Estimated by a model fitted to DFT

monoclinic HfO2, single N atom replacing O adjacent to substitutional Ag on the Hf site / ML-predicted HSE06 (remark: shallow levels aren't counted) / ε(-2/-4) referenced to the valence band edge: 2.91 eV